Estimates, from a fitted model

Columns: ML-estimated volume per atom [Å³]; ML-estimated highest phonon frequency [cm⁻¹]; ML-estimated melting point [K]; ML-estimated enthalpy of formation ΔH_f [eV/atom]; ML-estimated modulus of compression [GPa]
TmSi2Co10 | 12.17 388 1523 -0.31 189
Br₄CuF₄O₂Rb₂ | 21.6 753 521 -1.33 18.5
Mg₀.₈Pb₀.₂Cr₂O₄ | 10.61 689 2308 -2.49 188
HP₄S₁₂Tb | 23.7 1082 780 -0.56 17.5
BaCuBr4 | 30.8 235 824 -1.52 20.4
C₄HgMnSe₄Ta₄ | 16.70 740 1637 -0.56 77
Immm In₂NiTm | 20.0 219 1394 -0.52 89
RhO₀.₇₉F₀.₂₁BiS₂ | 17.98 575 1205 -0.72 81
Cu₂O₃Pr | 12.97 585 1644 -1.92 103
Ag₄Al₈Tb | 17.35 338 1168 -0.21 98
Ho₅S₁₃Si₃ | 21.1 567 1582 -1.74 69
NiO₄Si₄Sr | 15.41 842 1529 -1.86 88
BiTi | 23.6 235 1398 -0.38 72
Cr2H14C6Se2N4O7 | 10.98 3150 590 -0.59 18.6
DyCl0.06Br0.94O | 19.78 524 1657 -3.27 48.5
F₈Fe₂Mn | 13.15 613 982 -2.63 36.7
Ce₉Co₄In₅ | 25.5 193 1087 -0.46 53
AgFe₃H₁₈O₂₆P₄Zn₂ | 9.45 2931 749 -1.55 58
In₂Rh₃S₀.₉₈O₁.₀₂ | 16.06 462 1377 -0.74 130
CoInMg₂ | 18.28 303 945 -0.11 71
AsScTe₂ | 27.2 234 1234 -0.91 39.4
TeGe5 | 23.2 252 763 -0.03 48.9
R3̄c Au₃SmTl₇ | 24.3 134 792 -0.19 55
Ge₁₁Ir₄NdSn | 18.24 270 1391 -0.39 130
ordered W₀.₅Mo₀.₅H₃ | 7.29 1790 904 0.14 110
ClGaNb₂O₇Rb₂ | 17.50 929 1329 -2.56 53
EuMg3HfN4 | 13.13 678 2068 -1.33 129
MnN₂Na₄O₄Se | 14.36 1128 909 -1.26 41.6
AlSb₂H₁₅C₅Cl₄ | 14.12 2980 358 -0.31 9.0
H₅O₈S₂Y | 10.86 2613 616 -1.64 31.0
Cr₂H₄LiO₁₀Sc | 10.99 2081 820 -1.82 42.2
As14H16NiO2P2S4 | 16.56 2041 543 -0.15 17.0